Machine-learning estimates, not calculations

Compound & Theory & Remark & Work of separation [J/m²] \\
\hline
Au(111) bonded to Li$_2$O(111) (antifluorite structure) & ML-r²SCAN+rVV10 & this method failed a lab check: a work of adhesion's change between two substrates & 0.64 \\
Fe$_4$N(100) with a Ru$_2$Si(010) overlayer & ML-r²SCAN+rVV10 & - & 4.95 \\
Pt(111) bonded to Ta-terminated TaB$_2$(0001) (aluminium diboride structure) & ML-r²SCAN+rVV10 & this method has passed no lab check, and failed one on pairs that react & 6.02 \\
PrCd(100) with a NbO(100) overlayer & ML-r²SCAN+rVV10 & - & 2.57 \\